SnW$_{4}$O$_{12}$ (P3$_{2}$) was studied in ML-r2SCAN+U and HSE06, where its max. thickness-mode k² equals 11.86 %.
Within ML-DFT-r2SCAN, Mg2SnSiP4 (I-4) is found to have a max. thickness-mode k² of 0.29 %.
Within ML-DFT-r2SCAN, LiZr$_{4}$AlGa$_{3}$Sn$_{3}$ (F-43m) is found to have a max. thickness-mode k² of 0.56 %.
Nb$_{4}$SiSe$_{4}$S$_{4}$ (F-43m) was studied in ML-r2SCAN and PBEsol+U, where its max. thickness-mode k² equals 0.22 %.